Estimates, from a fitted model

material=Sc3AlN0.97P0.03, property=ML-estimated room-temperature resistivity, value=37.0 μΩ cm

The ML-estimated electrical resistivity of IrSn₃ is on the order of 66 μΩ cm.